Machine-learning estimates

ML-HSE06+SOC gives InAlAs (In content 81.25%)/AlAsSb (Sb content 18.75%), pseudomorphic on InP(001) (remark: this method failed a lab check) a CBM of the second layer relative to the first layer of 0.58 eV.

ML-HSE06 on a learned potential's paths gives scandium hopping between interstitial positions in Sc$_2$S$_3$ [Fddd] (ion charge: 3, path: the easiest) an activation barrier for hopping of 2.14 eV.

ML-r²SCAN gives a NiZn$_3$O$_4$(0 1 0) slab [Pmn2$_1$] an E$_{ad}$ of H using r²SCAN of -0.13 eV.

ML-r²SCAN predicts that amorphous Si$_{20.7}$Al$_{19.8}$O$_{36.3}$N$_{23.2}$ (remark: a learned potential made the glass) has a formation energy per atom of -2.21 eV/atom.